Machine-learning estimates, not calculations

Within estimated HSE06 hybrid DFT, the complex formed by a vanadium interstitial and a hydrogen interstitial in baddeleyite-type hafnium oxide is found to have a binding energy of the complex (positive means attraction) for Fermi level at the host's own trapped hole's level of -0.48 eV.
Within ML-HSE06 hybrid DFT, the hafnium–arsenic complex (Hf$_\text{Ga}$–As$_\text{O}$) in beta-gallium oxide is found to have a binding energy of the complex (positive means attraction) for As$_\text{O}^{+5}$ + Hf$_\text{Ga}^{+1}$ → (As$_\text{O}$-Hf$_\text{Ga}$)$^{+6}$ of -1.78 eV.
Within estimated HSE06 hybrid DFT, the tin–lanthanum complex (Sn$_\text{Zr}$–La$_\text{Zr}$) in baddeleyite (zirconia) is found to have a binding energy of the complex (positive means attraction) for Fermi energy at the conduction band edge of -0.17 eV.
Within ML-predicted HSE06 hybrid DFT, Ga on Si's site next to interstitial N in 4H-SiC (P63mc) (remark: shallow levels aren't counted) is found to have a donor ionization energy (+1/0) of 2.61 eV.
The sulfur–chlorine complex (S$_\text{As}$–Cl$_\text{As}$) in GaAs (gallium arsenide) was studied in estimated HSE06 hybrid DFT, where its binding energy of the complex (positive means attraction) for Fermi energy at the conduction band edge equals 0.34 eV.
Within ML-estimated HSE06 hybrid DFT, the complex formed by a vanadium interstitial and tellurium at a substitutional site in Ge (germanium) (remark: shallow levels aren't counted) is found to have a double donor level (+2/+1) above E$_v$ of 0.38 eV.
The niobium–fluorine complex (Nb$_\text{Mg}$–F$_\text{O}$) in MgO (magnesium oxide) was studied in ML-estimated HSE06 hybrid DFT, where its binding energy of the complex (positive means attraction) for F$_\text{O}^{+1}$ + Nb$_\text{Mg}^{+3}$ → (F$_\text{O}$-Nb$_\text{Mg}$)$^{+4}$ equals -1.53 eV.
Diffusion of the Ru$_\text{Nb}$-V$_\text{Nb}$ complex in Nb (niobium) was studied in ML-predicted r2SCAN meta-GGA, where its migration barrier equals 1.59 eV.
Within ML-HSE06 hybrid DFT, the rhenium–germanium complex (Re$_\text{Ti}$–Ge$_\text{Ti}$) in anatase (titanium dioxide) (remark: shallow levels aren't counted) is found to have a triple donor level (+3/+2) above E$_v$ of 2.69 eV.
Ti on Al's site next to interstitial Co in α-Al2O3 (R-3c) was studied in ML-predicted HSE06 hybrid DFT, where its binding energy of the complex (positive means attraction) for Ti$_\text{Al}^{+1}$ + Co$_\text{i}^{+1}$ → (Ti$_\text{Al}$-Co$_\text{i}$)$^{+2}$ equals -0.18 eV.
Within ML-HSE06 hybrid DFT, the selenium–lanthanum complex (Se$_\text{N}$–La$_\text{Ga}$) in GaN (gallium nitride) is found to have a binding energy of the complex (positive means attraction) for La$_\text{Ga}^{+1}$ + Se$_\text{N}^{+1}$ → (La$_\text{Ga}$-Se$_\text{N}$)$^{+2}$ of -0.29 eV.
Within ML-predicted HSE06 hybrid DFT, the magnesium–boron complex (Mg$_\text{Ge}$–B$_\text{Si}$) in zinc-blende Si$_{0.5}$Ge$_{0.5}$ (an ordered alloy) is found to have a binding energy of the complex (positive means attraction) for B$_\text{Si}^{-1}$ + Mg$_\text{Ge}^{0}$ + h⁺ → (B$_\text{Si}$-Mg$_\text{Ge}$)$^{0}$ of 0.55 eV.
Within ML-estimated HSE06 hybrid DFT, the nitrogen–hydrogen complex (N$_\text{i}$–H$_\text{i}$) in ceria (CeO$_2$) (#225) is found to have a binding energy of the complex (positive means attraction) for neutral defects of 2.06 eV.
The vacancy–gallium complex (V$_\text{S}$–Ga$_\text{Mo}$) in 2H-molybdenum disulfide was studied in ML-estimated HSE06 hybrid DFT, where its binding energy of the complex (positive means attraction) for Ga$_\text{Mo}^{-2}$ + V$_\text{S}^{-1}$ → (Ga$_\text{Mo}$-V$_\text{S}$)$^{-3}$ equals 0.25 eV.
The titanium–iron complex (Ti$_\text{Zr}$–Fe$_\text{Si}$) in ZrSiO$_4$ (zirconium silicate) (#141) was studied in ML-estimated HSE06 hybrid DFT, where its binding energy of the complex (positive means attraction) for Fe$_\text{Si}^{-2}$ + Ti$_\text{Zr}^{-1}$ → (Fe$_\text{Si}$-Ti$_\text{Zr}$)$^{-3}$ equals -0.31 eV.
Within ML-HSE06 hybrid DFT, the yttrium–hafnium complex (Y$_\text{In}$–Hf$_\text{In}$) in bixbyite indium oxide is found to have a binding energy of the complex (positive means attraction) for Hf$_\text{In}^{+1}$ + Y$_\text{In}^{0}$ → (Hf$_\text{In}$-Y$_\text{In}$)$^{+1}$ of 0.07 eV.